Estimated by a model fitted to DFT

When Te on the O site complexed with Nb on the Ga site (TeO–NbGa) in beta-Ga2O3 is calculated with surrogate HSE06 (remark: shallow levels aren't counted), the (4+/2+) thermodynamic transition level above the valence band edge is 1.08 eV.
When an O interstitial complexed with an interstitial Be atom (O_i–Be_i) in HfO2 [Pca21, orthorhombic] is calculated with estimated HSE06, the complex binding energy ((Be_i–O_i)²⁻ from Be_i⁰ + O_i²⁻, positive = bound) is 0.48 eV.
We ran ML-HSE06 on an interstitial Fe atom complexed with Al on the Si site (Fe_i–Al_Si) in 4H-SiC (remark: shallow levels aren't counted) and found that its acceptor ionization energy (0/1-) is 2.72 eV.
We ran ML-predicted HSE06 on Li on Be's site next to interstitial K in wurtzite BeO [P63mc] and found that its complex binding energy ((Li_Be–K_i)¹⁺ from Li_Be⁰ + K_i¹⁺, positive = bound) is 0.46 eV.